According to ML-HSE06 + SOC, a CdSe1−xTex (x = 0.875)/CdxMg1−xTe (x = 0.4375) heterostructure (substrate: CdTe(110)) (remark: this method failed a lab check) has a valence band offset (CdSe0.125Te0.875 relative to Cd0.4375Mg0.5625Te) of 0.32 eV.

At the ML-r²SCAN with HSE06's shift level, amorphous Sb-Ge-Te-S (25 at.% Ge, 22 at.% Te and 16 at.% S, balance Sb) (remark: a learned potential made the glass; this method failed a lab check) shows an estimated optical band gap (Tauc) of 0.38 eV.

According to ML-r²SCAN+rVV10 with HSE06 band edges, an indium dopant on a tin site in SnGeTe2 (No. 160) (remark: further charges may be stable) has a (+1/0) CTL above the VBM of 0.05 eV.

At the ML-r²SCAN level, the (101) surface of Mg2Au8Sb (C2/m) shows a surface energy of 0.75 J m-2.

According to ML-r²SCAN, a film of CaRu on a-SiO2 (remark: a learned potential made the glass; this method failed a lab check) has a metal gate effective work function of 3.01 eV.

According to ML-HSE06 + SOC, AlP0.875Sb0.125/MgS0.8125Se0.1875 on GaAs(001) (remark: this method failed a lab check) has a conduction band offset (MgS0.8125Se0.1875 relative to AlP0.875Sb0.125) of 0.51 eV.

According to ML-HSE, C10H12Cl2Co2 (No. 14) has an estimated electronic band gap of 3.88 eV.

At the ML-r²SCAN level, TiRhBe2 (No. 225) shows a modulus of rigidity (G) of 58 GPa.